Surrogate-model predictions for materials that may not exist (not first-principles results).

Formula  Theory  ΦBn [eV]
cobalt(0001) on a strontium fluoride (111) substrate  ML-r2SCAN+rVV10 with HSE06 band edges  3.5
chromium(110) on a lead(II) oxide (001) substrate  ML-r2SCAN+rVV10 with HSE06 band edges  0.5